Rough figures, taken from calculations and perturbed at random

Hf0.5Zr0.5O2 in hafnia's polar orthorhombic form, with Hf and Zr in alternate (001) planes, vacant Zr site beside Ta substituting for Hf
functional: approximate HSE06
remark: some electrons of Ta_Hf–v_Zr(-7) may be the host's own; Ta_Hf–v_Zr(-7) may not be converged; Ta_Hf–v_Zr can rearrange into a lower defect
CBM-referenced depth of ε(-4/-7): -0.35 eV

wurtzite AlN, Mg substituting for Al paired with Mg on the Al site
functional: approximate HSE06
E_C − ε(-1/-2): 4.14 eV

4H-SiC in P63mc, H_i defect adjacent to the H_i defect
functional: approximate HSE06
0/-2 transition level relative to the CBM (downward): 0.25 eV